Values estimated by a neural network for possibly hypothetical materials

With ML-r2SCAN+rVV10, we obtain for Ge-Ti-O glass (cation ratio Ge:Ti = 53:47) (remark: a learned potential made the glass) a formation energy of -2.43 eV atom⁻¹.